Predictions of a model fitted to DFT (not simulated directly).

| compound | theory | remark | average cation coordination number |
|---|---|---|---|
| Ta15.7Nb9.3Hf4.1O70.8 glass | ML-r2SCAN+rVV10 | a learned potential made the glass | 5.7 |